Machine-learning estimates, not calculations

Formula & Method & Remark & Result \\
\hline
Pm-3m Sr3SnO(100) on I4/mmm OsAl2(001) & surrogate r²SCAN+rVV10 & this method failed a lab check: work of separation & ideal work of separation (W_sep) 1.7 J/m² \\
PdHg(111)/KCl(110) junction & surrogate r²SCAN+rVV10 & this method failed a lab check: work of separation & ideal work of separation (W_sep) 0.54 J/m² \\
CrO2(101)/FePt(001) junction & surrogate r²SCAN+rVV10 & - & ideal work of separation (W_sep) 3.15 J/m² \\
Ru5Si3(010)/TiB2(0001) junction & surrogate r²SCAN+rVV10 & - & ideal work of separation (W_sep) 5.79 J/m² \\
Cmcm CaPtO3(001) on Fm-3m RbCl(100) & surrogate r²SCAN+rVV10 & - & ideal work of separation (W_sep) 0.71 J/m² \\
Ti2C(111)/MoGe2(001) junction & surrogate r²SCAN+rVV10 & - & ideal work of separation (W_sep) 4.25 J/m² \\
TaRuSb(110)/Na2PtO2(001) junction & surrogate r²SCAN+rVV10 & - & ideal work of separation (W_sep) 1.27 J/m² \\
Al(111) on top of TiO2-terminated BaTiO3(001) & surrogate r²SCAN+rVV10 & this method failed a lab check: a work of adhesion's change between two substrates & separation work 1.49 J/m² \\
PdCoO2(0001)/Pd3Te2(021) junction & surrogate r²SCAN+rVV10 & - & ideal work of separation (W_sep) 3.14 J/m² \\
TiW(111) [bcc (111)]/Co2FeAl(111) junction & surrogate r²SCAN+rVV10 & - & ideal work of separation (W_sep) 4.96 J/m² \\
NdCd(110)/trigonal GeO2(10-10) junction & surrogate r²SCAN+rVV10 & this method failed a lab check: work of separation & ideal work of separation (W_sep) 3.24 J/m² \\
P21/m Ir4Si5(001) on P4mm BaTiO3(100) & surrogate r²SCAN+rVV10 & this method failed a lab check: work of separation & ideal work of separation (W_sep) 2.09 J/m² \\
Ca(001) on top of MoSi2(101) & surrogate r²SCAN+rVV10 & this method has passed no lab check, and failed one on pairs that react & separation work 2.23 J/m² \\
AuSn(10-11)/LiI(100) junction & surrogate r²SCAN+rVV10 & this method failed a lab check: work of separation & ideal work of separation (W_sep) 0.41 J/m² \\
YGe3(001)/Pd3Te2(021) junction & surrogate r²SCAN+rVV10 & - & ideal work of separation (W_sep) 2.29 J/m² \\
CoSi2(111)/PtSe2(0001) junction & surrogate r²SCAN+rVV10 & - & ideal work of separation (W_sep) 0.93 J/m² \\